Values estimated by a neural network for materials that may not exist (not first-principles results):

an ML model of a calculation of effective masses (r²SCAN on HSE06's structure, without spin-orbit coupling) predicts that stillwellite-type SrBAsO₅ has an average effective mass of holes of 2.0 mₑ.

ML-r²SCAN+rVV10 gives CuAsSN2F10 [P-31m] a hole effective mass mh* of 14 mₑ.

ML-r²SCAN+rVV10 gives CuRe2(NH3)4O8 [P-1] a hole effective mass mh* of 19 mₑ.

ML-r²SCAN gives orthorhombic Sc₂Hf₄O₁₁ [Amm2] a hole effective mass mh* of 2.2 mₑ.

ML-r²SCAN+U gives trigonal CuNiGeF₆ [P3̄1c] a hole effective mass mh* of 14 mₑ.

ML-r²SCAN+rVV10 predicts that triclinic C₁₆H₁₄N₆O [P1̄] has a hole effective mass mh* of 9 mₑ.

ML-r²SCAN+rVV10 predicts that triclinic KTh₂Tl₂GaBr₁₂ [P1̄] has a hole effective mass mh* of 2.9 mₑ.

ML-r²SCAN gives orthorhombic BaPdSc₂Se₄ [Cmcm] a hole effective mass mh* of 0.7 mₑ.

ML-r²SCAN, averaged at 300 K, over all directions predicts that orthorhombic BaLu₂Te₄ [Pnma] has an average effective mass of holes of 0.5 mₑ.

ML-r²SCAN+rVV10 gives K3Na4ThBr9F2 [P-1] a hole effective mass mh* of 6 mₑ.

ML-r²SCAN+rVV10 predicts that monoclinic C₁₁H₁₄ClNOV [P2₁] has a hole effective mass mh* of 25 mₑ.

ML-r²SCAN predicts that Ba5Hf2W2O15 [P-3m1] has a hole effective mass mh* of 3 mₑ.

ML-r²SCAN gives tetragonal Ba₅OSe₄ [I4̄m2] a hole effective mass mh* of 1.3 mₑ.

ML-r²SCAN+rVV10 gives monoclinic C₁₅H₁₄BrN [Cc] a hole effective mass mh* of 9 mₑ.

ML-r²SCAN+rVV10 gives monoclinic ordered Li₂Mg₀.₅Zn₀.₅SnTe₄ [Pc] a hole effective mass mh* of 0.8 mₑ.

ML-r²SCAN gives Cs2InAg3Cl8 [Cc] a hole effective mass mh* of 3.0 mₑ.